Estimated by a model fitted to DFT

Formula & Space group & System & Method & Remark & Result \\
\hline
polar orthorhombic HfO2 & Pca21 & Fe on Hf's site next to interstitial O & surrogate HSE06 & - & binding energy of the complex formed via Fe_Hf(-1) + O_i(0) → Fe_Hf–O_i(-1) 0.37 eV \\
AlAs & - & S(i) carrying total charge +1, zinc-blende & ML-HSE06 & - & migration barrier 1.43 eV \\
β-Ga2O3 & - & Pd on interstitial sites with charge +1 & ML-HSE06 & - & migration barrier 0.34 eV \\
2H-AlN & - & Ti_Al-Ni_i pair & ML-estimated HSE06 & - & binding energy, neutral complex from neutral partners 0.56 eV \\
rutile SnO2 & P42/mnm & 1NN complex of Ta substituting for Sn with Si substituting for Sn & ML-predicted HSE06 & - & fixed-charge binding energy (q = +1) 0.21 eV \\
Hf0.5Zr0.5O2 in hafnia's polar orthorhombic form, with Hf and Zr in alternate (001) planes & - & 1NN complex of Sr substituting for Hf with C occupying one O site & ML-HSE06 & shallow levels aren't counted & -2/-4 ionization level above the VBM 3.9 eV \\
diamond-cubic Ge & Fd-3m & Zn on Ge's site next to interstitial vanadium (V, which isn't a vacancy) & ML-estimated hybrid DFT (HSE06) & - & binding energy (positive if they attract) (Zn_Ge(-2) + vanadium_i(+2) → Zn_Ge–vanadium_i(0)) 1.41 eV \\
InGaZnO4 & P2/m & complex of Ga on the O site and Na in place of one Zn atom, an ordered alloy & ML-predicted HSE06 & - & neutral-state association energy 2.76 eV \\